Neural-network predictions.

We ran ML-r2SCAN meta-GGA on monoclinic Hf2Fe4Ge3N3 (C2/c, #15) and found that its intraband plasma frequency is 1.68 eV.